Estimates, from a fitted model

ML-estimated dielectric constant:
PrSr4B3O10 11
RbScW2O8 9
rhombohedral TiCd0.75Hg0.25O3 (#148) 34
LiCr0.07Mn1.93O4 13
Ba2HoTaCe0.009Al0.009O6.036 32
Be3Mg4Si3TeO12 6.2
TaNdLi6S3O16 9
SbO2F (Pm-3m) 14
PrSbO4 15
Y3Mg2V3O14 11
NbHoSr2O6 28
ZnSr3O4 13
hexagonal Ta4CaS11 (#182) 27
Ba1.92Nd0.04Ce0.04Mg0.98Ni0.02Ge2O7 (P-421m) 9
ZrZnSb2O8 15
Sc3NdCa4O10 19